Properties predicted by machine learning:

ML-r2SCAN+rVV10 with HSE06 band edges run on LiTaO₃ (10−10) with a Ni (111) overlayer finished: n-type barrier height = 1.57 eV
ML-r2SCAN+rVV10 with HSE06 band edges run on corundum-structured Ga₂O₃ (01−12) with a Rh (111) overlayer finished: n-type barrier height = 1.68 eV
ML-r2SCAN+rVV10 with HSE06 band edges run on Li₂O (111) with a Cd (0001) overlayer finished: n-type barrier height = 4.73 eV
ML-r2SCAN+rVV10 with HSE06 band edges run on Si₂N₂O (110) with a Pt (111) overlayer finished: n-type barrier height = 4.70 eV
ML-r2SCAN+rVV10 with HSE06 band edges run on ZrO2-terminated BaZrO₃ (001) with a K (110) overlayer finished: n-type barrier height = 0.03 eV
ML-r2SCAN+rVV10 with HSE06 band edges run on Sn(100) on CaTiO3(100) (orthorhombic perovskite structure) finished: n-type barrier height = 0.15 eV
ML-r2SCAN+rVV10 with HSE06 band edges run on corundum-structured In₂O₃ (11−20) with a NiAl (110) overlayer finished: n-type barrier height = -0.62 eV
ML-r2SCAN+rVV10 with HSE06 band edges run on YTaO₄ (−111) with a Nb (110) overlayer finished: n-type barrier height = 1.44 eV